CoIrSn4 (P4/mmm) / ML-r²SCAN / K_0 115 GPa